# Predictions of a model fitted to DFT for known or invented materials (not calculations)

the Ag2 Cd1 S4 Si1 (110) surface (I-4, no. 82) (from the bulk band edges) was studied in ML-HSE06, where its ionization energy equals 6.71 eV.
The (100) surface of SrGd2F8 (C2/m) (from the bulk band edges) was studied in ML-HSE06, where its ionization energy equals 10.06 eV.
the F6 Li1 Sc1 Sn1 (11-22) surface (P312, no. 149) (from the bulk band edges) was studied in ML-r²SCAN, where its ionization energy equals 6.78 eV.
Within ML-HSE06, the B2 Ca1 Mn1 O6 (10-14) surface (R-3, no. 148) (from the bulk band edges) is found to have an ionization energy of 8.20 eV.
Within ML-HSE06, the Cd1 K2 Pb1 Se4 (310) surface (I-42m, no. 121) (from the bulk band edges) is found to have an ionization energy of 5.76 eV.
Within ML-r2SCAN+U, the Mo1 O6 Sn2 (101) surface (P4_2/mnm, no. 136) (from the bulk band edges) is found to have an ionization energy of 5.17 eV.
the O4 Pr2 Pt1 (001) surface (Cmce, no. 64) (from the bulk band edges) was studied in ML-HSE06 (remark: 4f levels left out), where its ionization energy equals 5.59 eV.
Within ML-HSE06, the F12 Mn1 Se2 (001) surface (P-1, no. 2) (from the bulk band edges) is found to have an ionization energy of 9.72 eV.